README: all listed values are machine-learned estimates of what the stated method would give and should not be cited as calculations or measurements. Some random noise has been added.

Evaluating the segregation energy (best interface site versus semiconductor bulk, negative values favour pile-up) for Ge on the Si sublattice at an interface site in the NbNi3/Si(111) stack (remark: an idealized interface) with ML-estimated r2SCAN gives -0.16 eV.
Property: work of separation (relaxed, with the impurity staying on whichever surface gives the lower energy); system: the Ag(111)/Zr-ended orthorhombic perovskite-type CaZrO3(010) interface after the addition of 0.38 ML of O (remark: this method failed a lab check: a work of adhesion's change between two substrates); ML-estimated r2SCAN+rVV10 value: 1.50 J/m².
The ML-estimated HSE06 functional places the pair stabilization energy (energy saved by combining two neutral defects into a neutral complex) for O substituting for Ge in the first coordination shell of a single Se atom replacing Ge in SiGe (F-43m) at 1.7 eV.
When the Zn_Si substitutional defect placed at the ErSi (CrB type)-on-Si(110) interface (remark: an idealized interface) is treated with ML-estimated r2SCAN, the interface segregation energy is -1.92 eV.
With ML-estimated HSE06, the binding energy for the N-on-Mo substitution adjacent to the P_Te substitutional defect in monolayer MoTe2 (remark: all defects neutral) is 1.7 eV.
The pairing energy (isolated neutral defects minus neutral pair, positive if bound) that ML-estimated HSE06 assigns to an extra W atom between lattice sites and C on the O sublattice side by side in α-Al2O3 is 6.92 eV.
At the ML-estimated HSE06 level, the neutral-pair binding energy for the Co-on-Al substitution in the first coordination shell of the V_Al defect in α-Al2O3 is 1.0 eV.
The predicted work of separation for Rh(111) on HfO2(001) (baddeleyite structure) with S impurities at 6.3e14 cm⁻² trapped beneath the film (remark: this method failed a lab check: a work of adhesion's change between two substrates), using ML-estimated r2SCAN+rVV10, is 0.63 J/m2.
Our ML-estimated HSE06 estimate of the binding energy for substitutional Mo on the Zr site directly beside a single vanadium interstitial in zircon, ZrSiO4 (remark: all defects neutral) is about 5.7 eV.
The value we adopt for the ML-estimated HSE06 association energy (energy released on pairing, with all species neutral) of the first-neighbour pair formed by the S_O substitutional defect and a vacancy on the O sublattice in SnO (P4/nmm) is 0.6 eV.
The ML-estimated r2SCAN functional places the segregation energy per dopant atom for Si at a site normally held by Ge at the buried interface of ErSi-covered Ge(110) (remark: an idealized interface) at 0.0 eV.
With the ML-estimated r2SCAN+rVV10 functional, the work of separation after relaxation for ε-TaN-type TaN(11-20) coated with TiN(001), with H at 1/4 monolayer coverage at the boundary (remark: this method has passed no lab check, and failed one on pairs that react) works out to 0.9 J/m2.
For an overlayer of Mo(110) on V-ended cubic perovskite-type SrVO3(001) with 9.1 N atoms per square nanometre at the buried interface (remark: this method has passed no lab check, and failed one on pairs that react), ML-estimated r2SCAN+rVV10 gives the work of separation as 1.26 J/m².
In the case of In on a host lattice site sitting between the NiGa (CsCl type) film and the Ge(001) surface (remark: an idealized interface), the bulk-to-interface transfer energy (dopant energy at the best interface site minus that in the semiconductor) from ML-estimated r2SCAN is -0.7 eV.
For the neutral-pair binding energy of the nearest-neighbour pair of As substituting for O and one As atom in place of a host Zr atom in ZrO2 (P21/c), ML-estimated HSE06 yields 3.8 eV.
When a substitutional Zn atom in the interfacial region of Au (fcc)/Ge(001) (remark: an idealized interface) is treated with ML-estimated r2SCAN, the segregation energy is 0.08 eV.
The ML-estimated HSE06 value of the neutral-pair binding energy (positive when the pair is more stable than its separate neutral parts) for the Bi-on-Al substitution directly beside a single Al vacancy in AlN is 5.37 eV.
The relaxed work of adhesion obtained with ML-estimated r2SCAN+rVV10 for an interface holding 3/4 ML of S between In(101) and molybdenum disilicide-type WSi2(001) (remark: this method has passed no lab check, and failed one on pairs that react) is 1.08 J/m2.
